Estimates for ideal, clean interfaces

## I4/mmm Ca4Bi2O (001) on a Fm-3m RbBr (110) substrate
ML-estimated r2SCAN+rVV10 results
interface separation energy: 0.35 J/m²

## Pnma NiSi (011) on an I4/mmm Mn2Au (103) substrate
ML-estimated r2SCAN+rVV10 results
interface separation energy: 2.82 J/m²